Task: estimate the ML-DFT-HSE06 result for Tl<sub>2</sub>BaSnS<sub>4</sub> (I-42m).
Answer: estimated SOC-corrected minimum direct gap 1.98 eV

Q: What does ML-r2SCAN and HSE06 give for SrPtBiSe<sub>6</sub> (P312)?
A: The single-crystal elastic constant C11 is 79 GPa.